Surrogate-model predictions for known or invented materials (not simulated directly).

ML-r2SCAN run on KAg3Se2 [Fd-3m] finished: hole eff. mass = 1.04 mₑ
ML-r2SCAN+rVV10 run on Zn9In2HgAs3PbI13 [Cmcm] finished: hole eff. mass = 0.73 mₑ
ML-r2SCAN+U run on TeNbVO6 [P4_2nm] finished: hole eff. mass = 7.3 mₑ
ML-r2SCAN run on Rb3Sc4Tl9F24 [Pc] finished: hole eff. mass = 5.9 mₑ
ML-r2SCAN run on K3Cr(S2)4 [Aem2] finished: hole eff. mass = 5.0 mₑ
ML-r2SCAN run on Y3Ni2Sb3O14 [R-3m] finished: hole eff. mass = 3.08 mₑ
ML-r2SCAN+rVV10 run on Rb3Zr6Ge7I9N14 [Pmmn] finished: hole eff. mass = 0.86 mₑ
ML-r2SCAN run on Ca2Pt3O8 [R-3m] finished: hole eff. mass = 2.55 mₑ
ML-r2SCAN+rVV10, without spin-orbit coupling, averaged at 300 K, over all directions run on Cs5HBr4 [P3m1] finished: mean hole effective mass m_h* = 16.2 mₑ
ML-r2SCAN run on LiSr2Zn(B2O5)(BO3) [P2_1/c] finished: hole eff. mass = 7.5 mₑ
ML-r2SCAN+U run on RbNa2WO4 [I-42m] finished: hole eff. mass = 9.2 mₑ
ML-r2SCAN+rVV10 run on CaInSb4ClO8 [Pm] finished: hole eff. mass = 1.75 mₑ
ML-r2SCAN+rVV10 run on TlZnBr3 [P1] finished: hole eff. mass = 1.81 mₑ
ML-r2SCAN+rVV10 run on MgIn2F4 [P4_2/mbc] finished: hole eff. mass = 1.32 mₑ
ML-r2SCAN+U run on WGe2O7 [P-1] finished: hole eff. mass = 5.0 mₑ
ML-r2SCAN+U run on K2MnCl2F2 [I4/mmm] finished: hole eff. mass = 7.4 mₑ
ML-r2SCAN+rVV10 run on HfIn6CuTe12Au3 [P-4] finished: hole eff. mass = 0.87 mₑ
ML-HSE06 with spin-orbit coupling where it matters, averaged at 300 K, over all directions run on Li2SiP2 [I-42d] finished: average hole effective mass (HSE06) = 0.55 mₑ
ML-r2SCAN+rVV10, averaged at 300 K run on ScGeSbO6 [P42nm] finished: mean hole effective mass m_h* = 1.59 mₑ
ML-r2SCAN run on CaBi2HfO6 [P-1] finished: hole eff. mass = 3.8 mₑ
ML-r2SCAN+U+rVV10 run on Fr2NiCl5 [P4/mmm] finished: hole eff. mass = 1.39 mₑ
ML-r2SCAN run on Sc2SiO4Se [Cmce] finished: hole eff. mass = 1.01 mₑ
ML-r2SCAN+rVV10 run on MgAsS2F [C2/m] finished: hole eff. mass = 1.34 mₑ
ML-r2SCAN run on Y3CuO5 [R-3] finished: hole eff. mass = 6.8 mₑ